These calculated values have been blurred a little, so none is exact.

The predicted metastable (+1/0) level relative to the valence band maximum for Sn on Al's site in α-Al2O3 (R-3c), using approximate HSE06, is about 6.0 eV.
Based on approximate r2SCAN, the upper-bound migration barrier for 3D percolation for Ge migration by the interstitial mechanism in ZrO2 (P21/c, monoclinic, charge +4) is estimated at 2.8 eV.
The metastable (+6/+5) level relative to the valence band maximum for C on O's site next to a vacancy of O in HfZrO4 (Pc, an ordered alloy) (remark: the host may rearrange around C_O–v_O(+6); C_O–v_O(+6) may not be converged), according to approximate r2SCAN, is 2.0 eV.
In the approximate HSE06 description of an oxygen divacancy in rutile SnO2 (#136), the E_bind (energy released on pairing) for neutral defects is about 0.87 eV.
When a defect pair of a substitutional As impurity at the N site and a substitutional B impurity at the Ga site in hexagonal GaN is treated with approximate HSE06, the E_bind (energy released on pairing) for neutral defects is about 1.13 eV.
System: W diffusing interstitially in InGaZnO4 (#10, ordered crystalline, +4 charge state) (remark: In r2SCAN a form with the displaced host atom further from the guest, or the host further rearranged, lies up to 0.8 eV below the lowest compact form); functional: approximate r2SCAN; migration energy barrier along the [0 1 0] direction: 1.25 eV.
Turning to a defect pair of a substitutional Mg impurity at the Zr site and interstitial F in m-ZrO2 (remark: Mg_Zr–F_i(-1) can rearrange into a lower defect; Mg_Zr–F_i can rearrange into a lower defect), the approximate r2SCAN (-1/-3) level relative to the valence band maximum amounts to about 0.90 eV.
When a film of FeAs2(010) (Pnnm) on ZnO(11-20) (P63mc) is treated with approximate r2SCAN+rVV10 with HSE06 band edges, the conduction-band offset (FeAs2 minus ZnO) is 0.77 eV.
We consider Be migration by the interstitial mechanism in InGaZnO4 (P2/m, ordered crystalline, charge +2), for which the approximate HSE06 migration energy barrier along the [0 1 0] direction is about 1.4 eV.
